Machine-learning estimates for known or invented materials.

amorphous As14Sb5Te47Se34 was studied in ML-r2SCAN+D3 (remark: a learned potential made the glass), where its estimated gap without tail states equals 1.06 eV. The (010) face of YCu3Al2 (Cmmm, no. 65) was studied in ML-BEEF-vdW, on RPBE's structures, where its E_ads(S) from BEEF-vdW equals -2.90 eV. Within ML-r2SCAN+rVV10, YZn11PSe13O (P2_1, no. 4) (remark: without LO-TO splitting) is found to have a highest Γ-point phonon frequency of 506 cm⁻¹. Within ML-DFT (r2SCAN), a neutral N vacancy in TaTiN2 (Pnma) (N-rich) is found to have a defect formation enthalpy ΔHf of 2.70 eV. the TaOsS4 bilayer was studied in ML-r2SCAN+rVV10 (remark: this method failed a lab check), where its work of adhesion (Wad) equals 0.362 J/m^2. Within ML-r2SCAN+rVV10, RbYbMnO3 (Cmcm, no. 63) (absolute temperature 300 K) is found to have an isotopically pure κph of 4.3 W m-1 K-1. Al in dilute solid solution in zinc metal (Zn) (P6_3/mmc, no. 194) was studied in ML-DFT (r2SCAN), where its impurity solution energy relative to its pure element equals 0.12 eV. Within ML-r2SCAN+rVV10, 1L-ZrSe3 on a tantalum diselenide electrode is found to have an ideal work of separation (unrelaxed) of 0.30 J/m^2. SrLaPd2 (Pmmn, no. 59) was studied in ML-hybrid DFT (HSE06), where its estimated VBM–CBM gap equals 0.00 eV. Within ML-DFT (r2SCAN), amorphous Sr51Sb41Y8 oxynitride with 14% N (remark: a learned potential made the glass) is found to have a formation energy per atom (ΔEf) of -2.31 eV atom⁻¹. amorphous Se10Te90 was studied in ML-hybrid DFT (HSE06) (remark: a learned potential made the glass), where its estimated gap without tail states equals 1.12 eV. The (110) face of Cd2Ti3O8 (P4_332, no. 212) was studied in ML-DFT (r2SCAN), where its ionization energy equals 7.24 eV. Within ML-r2SCAN+rVV10 with HSE06 band edges, Immm Ti3B4(001) on R-3m NaScO2(0001) (remark: this method failed a lab check) is found to have an n-type Schottky barrier of 2.47 eV. The (120) face of Cu4ZnFe4 (I4/m, no. 87) was studied in ML-r2SCAN+rVV10, where its electron work function equals 4.41 eV. Se in dilute solid solution in nickel (Ni) (P6_3/mmc, no. 194) was studied in ML-DFT (r2SCAN), where its impurity solution energy relative to its pure element equals 0.51 eV. Within ML-r2SCAN+rVV10, Fm-3m PbS(110) on P-43m Cu3NbS4(100) (remark: this method failed a lab check) is found to have an ideal work of separation (W_sep) of 0.82 J/m^2.